(001)-oriented Na2Cu2US4 surface in #12 by ML-r2SCAN → E_vac − E_VBM 2.65 eV
(101)-oriented BeZrN2 surface in #141 by ML-r2SCAN → E_vac − E_VBM 5.06 eV